README: all listed values are machine-learned estimates of what the stated method would give and should not be cited as calculations or measurements. Some random noise has been added.

The neutral binding energy (referenced to the two isolated neutral defects, positive if pairing is favoured) that estimated HSE06 assigns to monolayer WSe2 in which the V_Se defect has captured an extra Ni atom on the monolayer is about 2.7 eV.
In the case of a single Al atom replacing Si at the interface of Si(001) with an overlayer of amorphous La2O3 (remark: an idealized interface; a learned potential made the glass), the dopant segregation energy from estimated r2SCAN is -1.25 eV.
The short answer is that the estimated r2SCAN+rVV10 separation energy per unit area (after relaxation, impurity kept on the side that minimizes the energy) for the Cu(111)-on-Hf-ended HfB2(0001) (aluminium diboride structure) interface carrying a sheet density of 2.6e14 Al atoms per cm² (remark: this method has passed no lab check, and failed one on pairs that react) is 3.8 J/m².
If you need the neutral binding energy (referenced to the two isolated neutral defects, positive if pairing is favoured) for the nearest-neighbour pair of the O_i defect and a substitutional Cl atom in Si (Fd-3m), estimated HSE06 gives about 1.87 eV.
Estimated r2SCAN puts the interfacial work of separation for La(111)/anti-rutile-type Ti2N(101) with S impurities at 1.1e15 cm⁻² between film and substrate (remark: not checked against measurements) at 1.1 J/m².
The estimated HSE06 result for the binding energy (energy released when two neutral defects form a neutral pair) of a pair of adjacent defects in SnO2 (P42/mnm) comprising Mo on the Sn sublattice and the F_i defect is about 2.57 eV.
In the estimated r2SCAN description of In(101) on ZnO(11-20) (wurtzite structure) with Ti impurities at 1.3e15 cm⁻² between them (remark: not checked against measurements), the relaxed work of adhesion is about 1.1 J/m².
Within the estimated HSE06 approximation, the pair binding energy (neutral charge states, negative if unbound) for a defect pair in germanium with Co at a site normally held by Ge next to Te substituting for Ge takes the value about 2.07 eV.
The estimated r2SCAN+rVV10 value of the relaxed separation energy per unit area for the Mg(0001)-on-β-YF3-type YF3(010) interface carrying Al impurities at 8.1e14 cm⁻² (remark: this method failed a lab check: a work of adhesion's change between two substrates) is 0.3 J/m2.
Note on the first-neighbour pair formed by the Cr interstitial and one Sb atom in place of a host Te atom in ZnTe: pair binding energy (energy of the isolated neutral defects minus that of the neutral pair) with estimated HSE06 is 1.98 eV.
The table lists the estimated HSE06 neutral-state binding energy for a pair of adjacent defects in Al2O3 (C2/m) comprising a single H interstitial and substitutional Bi on the Al site as about 1.64 eV.
Within the estimated r2SCAN approximation, the segregation energy (energy change on moving the dopant from inside the semiconductor to its most stable interface site) for As at a site normally held by Si located at the Si(001)/amorphous Y0.6B0.4O1.5 boundary (remark: an idealized interface; a learned potential made the glass) takes the value -0.55 eV.
